Machine-learning estimates, not calculations

Crystal	Method	Remark	Work of separation [J/m²]
ruthenium diantimonide (110) grown on strontium zinc oxide (001)	surrogate r²SCAN+rVV10	-	0.85
copper dialuminide (110) grown on Ca3BN3 (110)	surrogate r²SCAN+rVV10	this method failed a lab check: work of separation	1.9
α-W (100) grown on tetragonal molybdenum dioxide (100)	surrogate r²SCAN+rVV10	-	3.12
interface between lanthanum (001) and tantalum nitride (110) (rock salt structure)	surrogate r²SCAN+rVV10	this method has passed no lab check, and failed one on pairs that react	3.18
Cu3Al (021) grown on Ag3Sn (100)	surrogate r²SCAN+rVV10	-	2.22
P63/mmc Co(10-11) on Im-3m V(110)	surrogate r²SCAN+rVV10	-	5.67
osmium (0001) grown on VTc (110)	surrogate r²SCAN+rVV10	-	6.56
Fm-3m Pd(100) on R-3 Mo3Te4(10-11)	surrogate r²SCAN+rVV10	-	2.03
LiC (112) grown on hexagonal molybdenum ditelluride (0001)	surrogate r²SCAN+rVV10	-	0.33
P-6m2 MoC(10-11) on P63/mmc WSe2(0001)	surrogate r²SCAN+rVV10	this method failed a lab check: work of separation	0.93
Pm-3m NiAl(110) on Fd-3m LaRu2(110)	surrogate r²SCAN+rVV10	-	3.1
R-3m RbSmO2(0001) on Cmcm TlI(001)	surrogate r²SCAN+rVV10	-	0.25
chromium monoboride (010) grown on copper (100)	surrogate r²SCAN+rVV10	-	3.56
interface between niobium (110) and dimolybdenum nitride (100) (anti-anatase type)	surrogate r²SCAN+rVV10	this method has passed no lab check, and failed one on pairs that react	4.1
molybdenum mononitride (10-10) grown on HfSiS (001)	surrogate r²SCAN+rVV10	-	0.88
bismuth iridate (110) grown on dinickel silicide (001)	surrogate r²SCAN+rVV10	-	3.27